Machine-learning estimates, not calculations

## HfO2 in Pca21, H–Zr complex (H_i–Zr_Hf)
ML-hybrid DFT (HSE06) results
binding energy (positive if they attract) (Zr_Hf(0) + H_i(-1) → Zr_Hf–H_i(-1)): 0.11 eV